A fitted model's guesses:

ML-r²SCAN run on Zr2In3Pd6Pt7Rh4 (I4/mmm) finished: B0 = 206 GPa
ML-HSE run on Ag3Sc3SiSe8 (C2/m) finished: estimated bandgap = 1.12 eV
ML-r²SCAN run on Sc8InAl2 (Immm), (130) facet finished: work function φ = 3.51 eV
ML-r2SCAN+D4 run on GaGeSe (R-3m), (01-12) facet finished: ionization potential = 5.19 eV
ML-HSE run on Ca4Cd2W3O9F12 (P21/m) finished: high-frequency dielectric constant = 2.96
ML-r2SCAN with HSE06 band edges run on ordered BeGe0.5Si0.5As2 (I-4), Al substituting for Be (Al_Be) (remark: further charges may be stable) finished: (+1/0) defect level above the top of the valence band = 1.24 eV
ML-BEEF-vdW, on RPBE's structures run on Hg5W19P12 (P-62m), (10-10) facet finished: N adsorption energy (BEEF-vdW) = -0.99 eV
ML-r2SCAN with hybrid band edges run on a-Ba0.7Al0.3O1.15/single-layer MoSe2 interface (remark: a learned potential made the glass; this method failed a lab check) finished: conduction band offset Ec(Ba0.7Al0.3O1.15) − Ec(MoSe2) = 3.02 eV
ML-r2SCAN+U run on CaNi4Sb8 (R-3m) finished: mean linear CTE at 300 K = 13.9 ×10⁻⁶ K⁻¹
ML-r²SCAN run on ordered Ba0.25Sr0.75La2Sn2 (P-1) finished: G-modulus = 23.7 GPa
ML-r2SCAN with hybrid band edges run on a-Y0.8P0.2O1.5/GaN interface (remark: a learned potential made the glass; this method failed a lab check) finished: conduction band offset Ec(Y0.8P0.2O1.5) − Ec(GaN) = 2.12 eV
ML-r2SCAN with HSE06 band edges run on Ni2Ga3 contact to AlSb(110) (remark: this method failed a lab check) finished: n-type Schottky barrier height = 0.92 eV
an ML model of a learned potential run on melt-quenched amorphous Ga–As–Sb–Se (23 at.% Ga, 16 at.% As, 21 at.% Sb and 40 at.% Se) finished: density (d) = 5.09 g/cc
ML-r2SCAN+rVV10 run on Al(110)/single-layer GeS finished: unrelaxed interfacial cleavage energy = 1.12 J/m2
ML-r²SCAN run on a-ZrO2 with a Ti3In overlayer (remark: a learned potential made the glass; this method failed a lab check) finished: effective metal work function = 3.77 eV
ML-r2SCAN+rVV10 with HSE06 band edges run on Ir(111) on In2O3(11−20) (corundum structure) finished: n-type Schottky barrier height = -0.07 eV